Estimates, from a fitted model

For each compound: ML-estimated Debye θ [kelvin]; ML-estimated bulk modulus K [gigapascals]; ML-estimated thermal conductivity κ [W/(m K)]; ML-estimated melting point [K]
yttrium platinum germanide YPt4Ge12 | 200 121 7.4 1154
IrBrSe | 170 36.0 5.5 1124
Mg2.99Y0.01N1.5Bi0.5 | 480 95 4.03 1642
intermetallic NaNi2 | 350 99 36.3 1194
intermetallic MgInPt | 230 99 56 1353
gold nickel arsenide AuNiAs | 210 138 11.4 1047
Im-3 YbGe12Os4 | 320 145 3.10 1514
iron bismuth oxide FeBi2O4 | 240 55 1.93 1196
intermetallic Ba17Pt2 | 100 10.2 0.87 987
PRuMn0.85Cu0.15 | 410 181 5.2 1586
Fm-3m MgSnPd2 | 250 120 56 1569
Ni3(MgO)2 | 490 141 20.6 1719
YbCuSeO | 240 93 1.90 1640
La2As8S4 | 250 42.9 1.36 1156
bismuth sulfide Bi5S3 | 160 45.3 0.90 899
lanthanum ruthenium telluride La8RuTe8 | 190 55 2.51 1937